Machine-learning estimates, not calculations

We ran ML-estimated r2SCAN+rVV10 on a strontium hydride (011) [Pnma]/gallium antimonide (110) [F4̄3m] junction and found that its work of separation is 1.08 J/m².

We ran ML-estimated r2SCAN+rVV10 on a Pt₂Te₃(0001) [R3̄m]/dinickel boride (110) [I4/mcm] junction and found that its work of separation is 2.15 J/m².

When a cobalt(101̄1) [P6₃/mmc]/Ca₂ZnN₂(110) [I4/mmm] junction is calculated with ML-estimated r2SCAN+rVV10 (remark: this method failed a lab check: work of separation), the work of separation is 2 J/m².

When a Mo₃B₂(110) [P4/mbm]/BaPd(010) [Cmcm] junction is calculated with ML-estimated r2SCAN+rVV10, the work of separation is 1.81 J/m².

When Pm-3m CoAl(110) on I4/mmm Pt2Si(112) is calculated with ML-estimated r2SCAN+rVV10, the work of separation is 4.22 J/m².

We ran ML-estimated r2SCAN+rVV10 on the dinickel silicide (101)/CuPd(110) interface (remark: this method has passed no lab check, and failed one on pairs that react) and found that its work of separation is 3.82 J/m².

We ran ML-estimated r2SCAN+rVV10 on F-43m YNiSb(110) on P-3m1 SnS2(0001) and found that its work of separation is 1.34 J/m².

We ran ML-estimated r2SCAN+rVV10 on P-3m1 Ni2In3(10-10) on C2/c ZnSiO3(100) (remark: this method failed a lab check: work of separation) and found that its work of separation is 1.69 J/m².

When a PtAl(111) [P2₁3]/Ca₃SiO(110) [Pnma] junction is calculated with ML-estimated r2SCAN+rVV10 (remark: this method failed a lab check: work of separation), the work of separation is 2.29 J/m².

We ran ML-estimated r2SCAN+rVV10 on a dititanium carbide (111) [Fd3̄m]/gallium nitride (0001)B [P6₃mc] junction (remark: this method failed a lab check: work of separation) and found that its work of separation is 4.83 J/m².

We ran ML-estimated r2SCAN+rVV10 on a platinum silicide (100) [Pnma]/NbAu₂(101̄0) [P6/mmm] junction and found that its work of separation is 4.15 J/m².

We ran ML-estimated r2SCAN+rVV10 on a strontium disulfide (112) [I4/mcm]/silicon diselenide (110) [Ibam] junction and found that its work of separation is 0.34 J/m².